Machine-learning estimates, not calculations

β-Si3N4, nearest-neighbor pair of a Fe_i interstitial and a Zr atom occupying a Si site
functional: estimated HSE06
remark: shallow levels aren't counted
transition level above valence band (0/-1): 4.24 eV

monoclinic ZrO2, Mo on Zr's site next to Nb on Zr's site
functional: ML-estimated HSE06
binding energy (positive if they attract) (Mo_Zr(0) + Nb_Zr(0) → Mo_Zr–Nb_Zr(0)): 0.08 eV

cubic InP in F-43m, F_P-La_In pair
functional: estimated HSE06
remark: shallow levels aren't counted
+2/+1 level, VBM-referenced: 0.84 eV

wurtzite AlN in P63mc, single Al vacancy next to one Re atom in place of a host Al atom
functional: surrogate HSE06
pair binding energy (Re_Al(+2) + v_Al(0) → Re_Al–v_Al(+2)): 1.14 eV

α-quartz SiO2, Nb at a site normally held by Si immediately neighbouring substitutional N on the O site
functional: ML-estimated HSE06
pair binding energy at total charge -1: 0.41 eV

cubic diamond (C), Pd on C's site next to interstitial C
functional: ML-estimated HSE06
remark: shallow levels aren't counted
thermodynamic charge transition level (0/-1) from the valence band: 2.95 eV

zinc-blende GaAs, N occupying one As site with Y at a site normally held by Ga as its nearest neighbour
functional: ML-estimated HSE06
equilibrium binding energy at mid-gap: 0.69 eV

monoclinic Ga2O3, Ag on the Ga site next to Br replacing an O atom
functional: estimated HSE06
binding energy in the neutral charge state: 3.73 eV